Surrogate-model predictions for real and hypothetical materials:

Within ML-r²SCAN, intermetallic Mg5AgIn (P4/mmm) (remark: without LO-TO splitting) is found to have a highest Γ-point phonon frequency of 268 cm⁻¹.

BaTm2NiO5 (Pnma) was studied in ML-r²SCAN (remark: without LO-TO splitting), where its highest Γ-point phonon frequency equals 652 cm⁻¹.

Within ML-r²SCAN, BaLa2TeO7 (P21/c) (remark: without LO-TO splitting) is found to have a highest Γ-point phonon frequency of 715 cm⁻¹.

BaMnF5 (barium manganese fluoride) (Pmna) was studied in ML-r2SCAN+U (remark: without LO-TO splitting), where its highest Γ-point phonon frequency equals 630 cm⁻¹.